Neural-network predictions (not simulated directly):

When TiBeNb6Ag3O21 in P-1 is calculated with ML-r²SCAN, the vibrational free energy (200 K) is 57 meV/atom. When Sr4P2ClF in R-3m is calculated with ML-r²SCAN+rVV10, the vibrational free energy (200 K) is 3 meV/atom. We ran ML-r²SCAN on titanium monoboride in P4/nmm and found that its vibrational free energy (200 K) is 75 meV/atom. When Ta3Ni4Pd2 in P-62c is calculated with ML-r²SCAN, the vibrational free energy (200 K) is 7 meV/atom. We ran ML-r²SCAN on Ca7Mg7SiGe9 in Pnma and found that its vibrational free energy (200 K) is 11 meV/atom. When DyCo3Fe4O12 in Im-3 is calculated with ML-r²SCAN+U, the vibrational free energy (200 K) is 62 meV/atom. We ran ML-r²SCAN+rVV10 on ScAgSe2 in P3m1 and found that its vibrational free energy (200 K) is -9 meV/atom. We ran ML-r²SCAN on FrRh5S8 in C2/m and found that its vibrational free energy (200 K) is 26 meV/atom. When CaMg3Ge16Te5Se15 in P-1 is calculated with ML-r²SCAN+rVV10, the vibrational free energy (200 K) is -6 meV/atom. When Co3Ag2 in R-3m is calculated with ML-r²SCAN, the vibrational free energy (200 K) is 5 meV/atom. When Sc4MgZn5 in P4/mmm is calculated with ML-r²SCAN, the vibrational free energy (200 K) is 7 meV/atom. We ran ML-r²SCAN+rVV10 on MgZnGeSe4 in I-4 and found that its vibrational free energy (200 K) is 5 meV/atom. When RuNi2 in Pa-3 is calculated with ML-r²SCAN, the vibrational free energy (200 K) is 19 meV/atom. We ran ML-r²SCAN on Ni3Sb in Pnma and found that its vibrational free energy (200 K) is 8 meV/atom. When CoGaWO6 in P4_2nm is calculated with ML-r²SCAN+U, the vibrational free energy (200 K) is 69 meV/atom. We ran ML-r²SCAN+U on Ti3MnAl4P4O20 in P-6m2 and found that its vibrational free energy (200 K) is 85 meV/atom. We ran ML-r²SCAN+rVV10 on NbV3Ag12Se4S12 in P-43m and found that its vibrational free energy (200 K) is 4 meV/atom. We ran ML-r²SCAN on zeta′-Au5Sn and found that its vibrational free energy (200 K) is -39 meV/atom. When MnPdRuPt in P4mm is calculated with ML-r²SCAN, the vibrational free energy (200 K) is 5 meV/atom. When K2NaP in Cmcm is calculated with ML-r²SCAN+rVV10, the vibrational free energy (200 K) is -6 meV/atom. We ran ML-r²SCAN on GaOsO4 in P2_1/c and found that its vibrational free energy (200 K) is 64 meV/atom. When ZnZrN2 in P63mc is calculated with ML-r²SCAN, the vibrational free energy (200 K) is 52 meV/atom. When Mn2(SeBr3)(SeBr4) in P-1 is calculated with ML-r²SCAN, the vibrational free energy (200 K) is -17 meV/atom. When Li3La4Al3S12 in P-1 is calculated with ML-r²SCAN, the vibrational free energy (200 K) is 25 meV/atom.